Machine-learning estimates, not calculations

MgO in Fm-3m, B on Mg's site next to interstitial Mg by estimated HSE06 hybrid DFT (remark: shallow levels aren't counted) => (+3/+2) defect level above the top of the valence band 4.15 eV